Learned estimates of DFT results for possibly hypothetical materials (not first-principles results):

With ML-r2SCAN, we obtain for amorphous Fe63Ni29La8 (remark: a learned potential made the glass; the modulus is about 15% above a fully relaxed glass's) an E of 108 GPa.

Calculations on tantalum bismuth strontium titanium oxide glass (Bi/(Ta+Bi+Sr+Ti) = 0.2, Sr/(Ta+Bi+Sr+Ti) = 0.12, Ti/(Ta+Bi+Sr+Ti) = 0.06) with ML-r2SCAN+rVV10 (remark: a learned potential made the glass) yield an E of 77 GPa.

Calculations on amorphous La63Bi37 oxynitride with 80% N with ML-r2SCAN+rVV10 (remark: a learned potential made the glass) yield an E of 51.1 GPa.

Calculations on aluminum magnesium silicon oxide glass (Mg/(Al+Mg+Si) = 0.23, Si/(Al+Mg+Si) = 0.08) with ML-r2SCAN+rVV10 (remark: a learned potential made the glass) yield an E of 137 GPa.